Predictions of a model fitted to DFT for real and hypothetical materials

We ran ML-r2SCAN meta-GGA on Ba2AuIr (space group P21/m) and found that its interband ε2 (3 eV) is 11.1.
We ran ML-r2SCAN meta-GGA on Eu3Hf12Sn3B6N5 (space group I4/mmm) and found that its interband ε2 (3 eV) is 11.9.
When Pt8Ag2Ga (space group C2/m) is calculated with ML-r2SCAN meta-GGA, the interband ε2 (3 eV) is 12.1.
We ran ML-r2SCAN meta-GGA on Zr3Zn2 (space group #123) and found that its interband ε2 (3 eV) is 15.9.
We ran ML-r2SCAN meta-GGA on ZnZr6N4 (space group #63) and found that its interband ε2 (3 eV) is 9.7.
We ran ML-r2SCAN meta-GGA on CuInGa4 (space group #140) and found that its interband ε2 (3 eV) is 10.5.
When Y4IrZn (space group #140) is calculated with ML-r2SCAN meta-GGA, the interband ε2 (3 eV) is 10.0.
We ran ML-r2SCAN meta-GGA on Ba2Pd4Ge3Sb (space group #115) and found that its interband ε2 (3 eV) is 5.85.
When Mn3Zn8CrAg3Hg9 (space group #65) is calculated with ML-r2SCAN meta-GGA, the interband ε2 (3 eV) is 12.2.
We ran ML-r2SCAN meta-GGA on KSr3PtO6 (space group R-3c) and found that its interband ε2 (3 eV) is 0.674.
When MoMnNi2P4 (space group #25) is calculated with ML-r2SCAN meta-GGA, the interband ε2 (3 eV) is 15.7.
When La7Mg24ScAg3 (space group #47) is calculated with ML-r2SCAN meta-GGA, the interband ε2 (3 eV) is 7.8.
We ran ML-r2SCAN meta-GGA on Pd2Rh2Cu3 (space group #12) and found that its interband ε2 (3 eV) is 12.0.
When TiSc2Ge (space group P42/mmc) is calculated with ML-r2SCAN meta-GGA, the interband ε2 (3 eV) is 11.9.
When Sr2YSnN (space group #123) is calculated with ML-r2SCAN meta-GGA, the interband ε2 (3 eV) is 11.0.
When RhPt3Bi8 (space group #10) is calculated with ML-r2SCAN+rVV10, the interband ε2 (3 eV) is 15.9.